# Surrogate-model predictions for real and hypothetical materials

Compound & Symmetry & Method & Electron density of states mass [m_e] \\
\hline
Cs2WF6 & P-3m1 & ML-r2SCAN+U & 16 \\
CsKMnAs2O6 & P21 & ML-r2SCAN+U & 1.2 \\